Estimates, from a fitted model

# ML-estimated band gap [electron-volts]; ML-estimated Youngs modulus [GPa]
PrNbO4 4.5, 131
Li$_3$GaRh$_2$O$_6$ 2.3, 160
CaMn3Al6In2O16 3.8, 204
Tl$_{18}$Se$_3$IBr$_{13}$ 2.1, 22.2
Sr$_{0.97}$Ba$_{0.03}$PdCl$_4$O$_{12}$ 2.7, 25.6
YSb2P12S31 2.6, 23.0
CeSnTe$_3$ 0.45, 47.7
Ba2Ga2O5 4.5, 104
SrZnEu2H2Cl6 3.1, 41.9
Zn$_2$WSeO$_7$ 4.4, 62
GaP$_{0.96}$As$_{0.04}$ 2.2, 135
KHgAsS4 2.5, 25.8
Ca$_2$NiReO$_6$ 0.58, 177
Cd2SnSe4 1.5, 38.2
KYZnS$_3$ 3.3, 54
KLaMo$_2$O$_8$ 4.0, 72
MgAlO$_2$ 4.8, 250
Mg$_{0.3}$Ga$_{1.7}$O$_3$ (space group C2/m, monoclinic) 5.1, 206
Sr$_2$BiAlTe$_5$ 1.1, 42.9
Ti2SN2 1.6, 225
Cd$_9$HgGeTe$_2$Se$_{10}$ 1.2, 40.8
Sr$_{10}$Ge$_{16}$(Al$_2$O$_{17}$)$_3$ 5.2, 130
KSrFe$_5$O$_9$ 1.9, 106
Rb6CuSi2O8 2.7, 46.1